Estimated by a model fitted to DFT

XeIF$_{7}$ (001) [I4/m]/barium hexafluorotitanate (10$\bar{1}$0) [R$\bar{3}$m] interface
functional: ML-predicted r2SCAN+rVV10
work of separation: 0.24 J/m²

molybdenum (110) [Im$\bar{3}$m]/gallium arsenide (111)A [F$\bar{4}$3m] interface
functional: ML-predicted r2SCAN+rVV10
remark: this method failed a lab check: work of separation
work of separation: 2.59 J/m²